Surrogate-model predictions

ML-predicted r2SCAN gives migration of the Mo$_{Si}$–V$_{Si}$ pair in 3C-silicon carbide (F-43m, cubic) (charge state +3) a migration barrier of 5.6 eV.

ML-predicted HSE06 gives Ag on B's site next to As on B's site in cubic BAs (F-43m) (remark: shallow levels aren't counted) a transition level above valence band (0/-1) of 1.62 eV.

estimated r2SCAN predicts that K migration by the vacancy mechanism in C (Fd-3m) (diamond-cubic, on C's site, paired with a vacancy of C, charge +1) has a migration barrier of 8.42 eV.

ML-HSE06 predicts that a pair made of Ta at the B position and Ga at the B position in c-boron nitride (remark: shallow levels aren't counted) has a transition level above valence band (-1/-2) of 5.55 eV.

ML-estimated HSE06 gives Hf on Ga's site next to interstitial H in wurtzite GaN (P63mc) (remark: shallow levels aren't counted) a transition level above valence band (+2/0) of 2.1 eV.

ML-HSE06 predicts that Ag on Si's site next to Se on Si's site in diamond cubic Si (Fd-3m) has a binding energy (positive if they attract) (Ag_Si(0) + Se_Si(+2) → Ag_Si–Se_Si(+2)) of 1.24 eV.

ML-HSE06 gives a pair made of interstitial Co and Cl at the O position in baddeleyite (zirconium dioxide) a binding energy (positive if they attract) (Cl_O(0) + Co_i(0) → Cl_O–Co_i(0)) of 0.55 eV.

ML-estimated r2SCAN predicts that migration of the N$_{Te}$–V$_{Te}$ pair in zinc-blende cadmium telluride (F-43m, cubic) (charge state -1) has a migration barrier of 1.82 eV.

ML-estimated HSE06 gives a pair made of Si at the O position and Lu at the Al position in α-aluminum oxide (remark: shallow levels aren't counted) a transition level above valence band (0/-1) of 4.38 eV.

ML-r2SCAN predicts that Cd migration by the vacancy mechanism in Y2O3 (Ia-3) (bixbyite, on Y's site, paired with a vacancy of Y, charge -4) has a migration barrier of 2.36 eV.

ML-estimated HSE06 gives a pair made of Y at the Mg position and Ti at the Mg position in magnesia (MgO) (Fm-3m, cubic) a binding energy (positive if they attract) (Ti_Mg(0) + Y_Mg(0) + e⁻ → Ti_Mg–Y_Mg(-1)) of 0.6 eV.

ML-predicted HSE06 predicts that interstitial Co next to interstitial N in monoclinic HfO2 (P21/c) (remark: shallow levels aren't counted) has a transition level above valence band (-1/-2) of 3.59 eV.

ML-HSE06 predicts that a pair made of Ti at the Ga position and B at the Ga position in beta-gallium(III) oxide (C2/m, monoclinic) has a binding energy (positive if they attract) (B_Ga(+1) + Ti_Ga(+1) → B_Ga–Ti_Ga(+2)) of -0.14 eV.

ML-HSE06 predicts that a pair made of Te at the F position and Ta at the Ca position in fluorite calcium fluoride has a binding energy (positive if they attract) (Ta_Ca(-2) + Te_F(-1) → Ta_Ca–Te_F(-3)) of 0.47 eV.

ML-predicted HSE06 gives Ag on La's site next to Mg on La's site in rhombohedral LaAlO3 (R-3c) a binding energy (positive if they attract) (Fermi level at mid-gap) of -0.03 eV.

surrogate HSE06 gives a pair made of interstitial Ni and Te at the O position in wurtzite zinc(II) oxide a binding energy (positive if they attract) (Te_O(0) + Ni_i(+1) → Te_O–Ni_i(+1)) of 0.29 eV.

estimated HSE06 gives a pair made of interstitial Li and C at the Si position in α-quartz silicon dioxide a binding energy (positive if they attract) (Fermi level at the valence band's top) of -0.51 eV.

estimated r2SCAN predicts that migration of the C$_{Al}$–V$_{Al}$ pair in wurtzite aluminum nitride (P6$_3$mc, hexagonal) (charge state -2) has a migration barrier of 2.64 eV.

ML-predicted r2SCAN predicts that Ga migration by the interstitial mechanism in GeO2 (P42/mnm) (rutile, charge +1) has a migration barrier of 0.49 eV.

ML-estimated HSE06 predicts that a pair made of W at the Si position and Ba at the Si position in sinoite (disilicon dinitride oxide) (remark: shallow levels aren't counted) has a transition level above valence band (0/-1) of 3.38 eV.

ML-predicted HSE06 predicts that a pair made of Ta at the Zr position and P at the Zr position in ordered Hf$_{0.5}$Zr$_{0.5}$O$_2$ (Pc, monoclinic) (ordered alloy phase) has a binding energy (positive if they attract) (P_Zr(-3) + Ta_Zr(0) → P_Zr–Ta_Zr(-3)) of 0.38 eV.

surrogate HSE06 gives Y on Si's site next to a vacancy of Si in β-Si3N4 (P63/m) (remark: shallow levels aren't counted) a transition level below conduction band (-2/-3) of 3.23 eV.

ML-HSE06 gives a pair made of Te at the O position and As at the Ti position in rutile titania (P4$_2$/mnm, tetragonal) a binding energy (positive if they attract) (As_Ti(+1) + Te_O(+2) → As_Ti–Te_O(+3)) of 0.43 eV.

ML-estimated HSE06 gives Mg on Hf's site next to Y on Si's site in HfSiO4 (I41/amd) (remark: shallow levels aren't counted) a transition level above valence band (+2/+1) of 0.06 eV.